Estimated by a model fitted to DFT

* 4H-SiC in P63mc, N on Si's site next to interstitial Mn: ML-predicted hybrid DFT (HSE06) binding energy of the complex for N$_\text{Si}$[-1] + Mn$_\text{i}$[0] -> (N$_\text{Si}$-Mn$_\text{i}$)[-1] (positive means attraction) 2.28 eV
* 2H-WS$_{2}$ in P6$_{3}$/mmc, (Ca$_\text{W}$–Ge$_\text{W}$) defect complex: ML-estimated hybrid DFT (HSE06) binding energy of the complex for Ca$_\text{W}$[-1] + Ge$_\text{W}$[-1] -> (Ca$_\text{W}$-Ge$_\text{W}$)[-2] (positive means attraction) 0.39 eV